## GaAs0.875P0.125/AlAs0.375P0.625 on GaAs(001)
ML-HSE06 with spin–orbit coupling results
remark: this method failed a lab check
conduction band discontinuity ΔE_c (positive if higher in AlAs₀.₃₇₅P₀.₆₂₅): -0.3 eV

## SnNi₂Se₄ in bilayer form
ML-r²SCAN+rVV10 results
remark: this method failed a lab check
energy per unit area required to separate the layers: 0.41 J/m^2

## TiTaF7 (I4mm), (211) surface, from the bulk band edges
ML-r²SCAN+U results
ionization potential (IP): 5.2 eV

## YNiSb(110)/orthorhombic NiF₂(110) junction, fit 2
ML-r²SCAN+rVV10 with HSE06 band edges results
valence band discontinuity ΔE_v (positive if higher in YNiSb): 3.8 eV

## H₂Ge₂C₂O (P3̄m1, #164)
ML-HSE06 results
estimated energy gap: 3.6 eV

## Br₈CsH₂Np (Pccm, #49)
ML-r²SCAN+rVV10 results
CBM effective mass: 15 m_e

## amorphous Si₀.₄₆Mg₀.₃₂In₀.₂₂O₁.₅₇
ML-r²SCAN+rVV10 results
remark: a learned potential made the glass
ρ: 3.7 g/cm³

## LiZnScF6 (P-31c), (10-12) surface, from the bulk band edges
ML-HSE06 results
ionization potential (IP): 10.9 eV

## Al₄Be₃O₉ (P1̄, #2)
ML-r2SCAN results
estimated energy gap: 7.0 eV

## Y2Ni4ZnSi3 (P-4m2)
ML-r2SCAN results
modulus of rigidity: 58 GPa

## amorphous Sb28Ge40Se32
ML-r²SCAN with HSE06's shift results
remark: a learned potential made the glass; this method failed a lab check
estimated Tauc bandgap E_g: 0.4 eV

## Ir(001) on LiYF4(112) (scheelite structure)
ML-r²SCAN+rVV10 results
remark: this method failed a lab check
reversible work per unit area to separate the interface into two free surfaces: 0.6 J/m^2

## InGaAs (25% In)/In₀.₈₁₂₅Al₀.₁₈₇₅As₀.₇₅P₀.₂₅ heterojunction grown on GaSb(110)
ML-HSE06 with spin–orbit coupling results
remark: this method failed a lab check
valence band discontinuity ΔE_v (positive if higher in In₀.₂₅Ga₀.₇₅As): 0.3 eV

## PRhSr(1 0 0) surface (P2₁3, #198)
ML-PBEsol results
E_vac − E_F: 3.2 eV

## amorphous Ge28As18Se54
ML-r²SCAN+rVV10 results
remark: a learned potential made the glass
elastic modulus (E): 20 GPa

## Cu₃Au(111)/SiC(112̄0) (4H type) interface
ML-r²SCAN+rVV10 with HSE06 band edges results
n-type barrier height: 1.6 eV

## β-AlIn₀.₂₅Ga₀.₇₅O₃/β-Al₀.₅In₀.₅GaO₃ heterojunction grown on β-AlIn₀.₅Ga₀.₅O₃(2̄01)
an ML model of a dielectric-dependent hybrid with spin–orbit coupling results
remark: this method failed a lab check
valence band discontinuity ΔE_v (positive if higher in β-AlIn₀.₂₅Ga₀.₇₅O₃): -0.4 eV

## Ba₂F₂O₄Se (C2/c, #15)
ML-r2SCAN results
remark: without LO-TO splitting
top zone-centre optical mode: 859 1/cm

## InK₂MgSb₂(0 5 1) surface (Ibam, #72)
ML-r²SCAN+rVV10 results
surface energy: 0.3 J/m^2

## AuCoMn₂O₆ (C2/m, #12)
ML-r²SCAN+U results
CBM effective mass: 1.7 m_e

## C14H14N12O6Cu (P-1)
ML-r²SCAN+rVV10 results
CBM effective mass: 26 m_e

## As₃BGa₂O₁₂ (P6₃/m, #176)
ML-r²SCANh results
remark: without LO-TO splitting
top zone-centre optical mode: 1239 1/cm

## CaTi₂O₄(001) on a CaGe₂O₅(101̄) substrate
ML-r²SCAN+rVV10 results
remark: this method failed a lab check
work per unit area to separate the interface into two free surfaces: 2.4 J/m^2

## Mg(101̄0) contact to 1L-HfS₂
ML-r²SCAN+rVV10 results
work per unit area to rigidly separate the interface: 0.8 J/m^2